Sn₃VMo₃SbO₁₆ (Pm, monoclinic) / ML-G0W0 with spin-orbit coupling / predicted electronic band gap 3.7 eV
Ag₃TeAu₄Se₃ICl₄ (R3m, rhombohedral) / ML-DFT-HSE06 / predicted electronic band gap 1.4 eV
LiCr₆B₂₀S₂₀N₃ (P3̄m1, trigonal) / ML-DFT-HSE06 / predicted electronic band gap 0.7 eV
Ca2Mg3CdNiS7 (P1) / ML-DFT-HSE06 / predicted electronic band gap 2.7 eV
Cu₂HgSnTe₃S (Cm, monoclinic) / ML-DFT-HSE06 / predicted electronic band gap 0.4 eV
Ba24Sr7PbO32 (R3m) / ML-DFT-HSE06 / predicted electronic band gap 3.2 eV
Cs₅NaZnSn₅ (Cmcm, orthorhombic) / ML-DFT-HSE06 / predicted electronic band gap 1.0 eV
Mg₂Zn₃(PO₄)₃(OH)·6H₂O (P6₃, hexagonal) / ML-DFT-HSE06 / predicted electronic band gap 6.3 eV
Fe₄CuNi₃O₈ (Pnma, orthorhombic) / ML-DFT-HSE06 / predicted electronic band gap 1.7 eV
Sc16OsW15N48 (P1) / ML-DFT-HSE06 / predicted electronic band gap 1.4 eV
Be16Cd15ReAl16Se16 (P1) / ML-DFT-HSE06 / predicted electronic band gap 0.2 eV
MgCd₂TeSe₂ (I4̄m2, tetragonal) / ML-DFT-HSE06 / predicted electronic band gap 1.9 eV